Estimates for ideal, clean interfaces

estimated r2SCAN+rVV10 gives cubic PbTe (100) with a hexagonal InGaO3 (10-12) overlayer a separation work of 0.7 J/m².